ML estimates for real and hypothetical materials (not simulated directly)

a-Si–Ge–B–O (14.7 at.% Si, 10.5 at.% Ge, 9.8 at.% B and 65 at.% O) by ML-r²SCAN+rVV10 (remark: a learned potential made the glass) → modulus of elasticity 45.8 GPa